Estimated by a model fitted to DFT

Zn(0001) on B-ended HfB2(0001) (aluminium diboride structure); ML-estimated r2SCAN+rVV10 (remark: this method has passed no lab check, and failed one on pairs that react); work of separation: 2.32 J/m²
strontium stannate (001)/silver(111) interface; ML-estimated r2SCAN+rVV10 (remark: this method failed a lab check: a work of adhesion's change between two substrates); work of separation: 1.05 J/m²
RbO(013) [Immm]/rubidium fluoride (100) [Fm-3m]; ML-estimated r2SCAN+rVV10; work of separation: 0.16 J/m²
Sr-ended strontium stannate (010)/lanthanum(001) interface; ML-estimated r2SCAN+rVV10 (remark: this method failed a lab check: a work of adhesion's change between two substrates); work of separation: 1.27 J/m²
titanium disilicide (010) [Cmcm]/Cu₃VS₄(100) [P-43m]; ML-estimated r2SCAN+rVV10 (remark: this method failed a lab check: work of separation); work of separation: 1.55 J/m²
copper(111) [Fm-3m]/HfSiS(001) [P4/nmm]; ML-estimated r2SCAN+rVV10; work of separation: 1.09 J/m²
zirconium dihydride (112) [I4/mmm]/yttrium tetraboride (001) [P4/mbm]; ML-estimated r2SCAN+rVV10; work of separation: 3.56 J/m²
rutile-structured silica(110)/CuPd(110) interface; ML-estimated r2SCAN+rVV10 (remark: this method failed a lab check: a work of adhesion's change between two substrates); work of separation: 0.81 J/m²
tantalum(111) [Im-3m]/samarium(0001) [P6₃/mmc]; ML-estimated r2SCAN+rVV10; work of separation: 3.18 J/m²
R-3 Y6WO12(11-20) on P-3m1 CaZn2As2(10-11); ML-estimated r2SCAN+rVV10; work of separation: 1.11 J/m²
calcium(100) [Fm-3m]/titanium monoboride (001) [Pnma]; ML-estimated r2SCAN+rVV10; work of separation: 2.04 J/m²
P63/mmc Ti2GaN(0001) on I4/mcm Nb5Ge3(110); ML-estimated r2SCAN+rVV10; work of separation: 4.76 J/m²